{"compound": "tetragonal cobalt gallium germanide (Co₆GaGe)", "space_group": "P4/mmm", "method": "ML-DFT (r2SCAN)", "estimated band gap [eV]": 0.00}
{"compound": "rhombohedral Y-Ir-Pd-Rh compound Y₈Ir₄Pd₃Rh₉", "space_group": "R3m", "method": "ML-DFT (r2SCAN)", "estimated band gap [eV]": 0.00}
{"compound": "triclinic Cu₃(SO₃)₂F₂", "space_group": "P1̄", "method": "ML-DFT (r2SCAN)", "estimated band gap [eV]": 0.97}
{"compound": "Co3SnSi", "space_group": "Pmmm", "method": "ML-DFT (r2SCAN)", "estimated band gap [eV]": 0.00}
{"compound": "orthorhombic Ir₅NiBeHfAl₄", "space_group": "Imm2", "method": "ML-DFT (r2SCAN)", "estimated band gap [eV]": 0.00}
{"compound": "hexagonal Ba₆Sc₃In₅B₃Rh", "space_group": "P6₃/mmc", "method": "ML-DFT (r2SCAN)", "estimated band gap [eV]": 0.00}
{"compound": "tetragonal calcium manganese iridium arsenide (CaMnIrAs₂)", "space_group": "I4̄m2", "method": "ML-DFT (r2SCAN)", "estimated band gap [eV]": 0.00}
{"compound": "orthorhombic Gd-Ni-Ag compound Gd₂Ni₂Ag", "space_group": "Cmmm", "method": "ML-DFT (r2SCAN)", "estimated band gap [eV]": 0.00}
{"compound": "tetragonal Ti-V-Cu-In compound TiVCu₄In₂", "space_group": "P4/mmm", "method": "ML-DFT (r2SCAN)", "estimated band gap [eV]": 0.00}
{"compound": "Be12CoNi8Pd4", "space_group": "P-42m", "method": "ML-DFT (r2SCAN)", "estimated band gap [eV]": 0.00}
{"compound": "orthorhombic LaC₃Mg₂", "space_group": "Cmmm", "method": "ML-DFT (r2SCAN)", "estimated band gap [eV]": 0.00}
{"compound": "orthorhombic strontium oxide (SrO₂)", "space_group": "Cmce", "method": "ML-rev-vdW-DF2", "estimated band gap [eV]": 2.89}